Predictions of a model fitted to DFT for known or invented materials (not first-principles results)

* Cu(110)–single-layer GeS interface: ML-r²SCAN+rVV10 ideal work of separation (unrelaxed) 1.72 J m⁻²
* Au(100)–single-layer GeS interface: ML-r²SCAN+rVV10 ideal work of separation (unrelaxed) 0.98 J m⁻²
* Ti(0001)–single-layer HfS₂ interface: ML-r²SCAN+rVV10 ideal work of separation (unrelaxed) 3.16 J m⁻²
* monolayer SnO on graphite: ML-r²SCAN+rVV10 ideal work of separation (unrelaxed) 0.22 J m⁻²
* TaN(110)–single-layer WSSe (S side down) interface: ML-r²SCAN+rVV10 ideal work of separation (unrelaxed) 1.47 J m⁻²
* TiS₂–single-layer BiOI interface: ML-r²SCAN+rVV10 ideal work of separation (unrelaxed) 0.23 J m⁻²
* Co(0001)–single-layer PdS₂ interface: ML-r²SCAN+rVV10 ideal work of separation (unrelaxed) 2.22 J m⁻²
* Tl(0001)–single-layer BiOCl interface: ML-r²SCAN+rVV10 ideal work of separation (unrelaxed) 0.33 J m⁻²